Surrogate-model predictions (not simulated directly)

ML-r2SCAN+U predicts that Co1 O7 P2 Sr1 (P21/c) (remark: without LO-TO splitting) has a highest zone-center phonon of 1209 cm-1.

ML-DFT (r2SCAN) gives F2 La1 Se2 Y1 (P4mm) (remark: without LO-TO splitting) a highest zone-center phonon of 314 cm-1.

ML-hybrid DFT (HSE06) predicts that N7 Nb1 Ti4 (C2/m) (remark: without LO-TO splitting) has a highest zone-center phonon of 823 cm-1.

ML-DFT (r2SCAN) gives pyrite-type palladium diselenide (remark: without LO-TO splitting) a highest zone-center phonon of 228 cm-1.

ML-r2SCAN+U gives Cs10Ti2Ir3O15 (Pmmn) (remark: without LO-TO splitting) a highest zone-center phonon of 857 cm-1.

ML-DFT (r2SCAN) gives barium bismuthate (C2/m) (remark: without LO-TO splitting) a highest zone-center phonon of 538 cm-1.

ML-DFT (r2SCAN) gives As8 Ca1 Co6 La3 Ni2 (P3m1) (remark: without LO-TO splitting) a highest zone-center phonon of 292 cm-1.

ML-DFT (r2SCAN) predicts that La4 S3 (I-43d) (remark: without LO-TO splitting) has a highest zone-center phonon of 243 cm-1.